Estimates from a network trained on simulations for real and hypothetical materials (not simulated directly).

Crystal & Theory & Remark & Static dielectric constant \\
\hline
amorphous Si34Se15In23Te28 & ML-DFT (r2SCAN) & a learned potential made the glass & 19.1 \\